ML estimates for materials that may not exist (not calculations)

Task: estimate the ML-DFT-r2SCAN result for Ac1 B1 O5 Si1 (P3121, no. 152).
Answer: electron band mass 0.49 m_e